Calculated results with some random noise added

With approximate DFT-HSE06, we obtain for the N–N complex (Nᵢ–Nᵢ) in monoclinic HfO₂ a charge-state transition level (4+/2+) referenced to the VBM of 1.01 eV.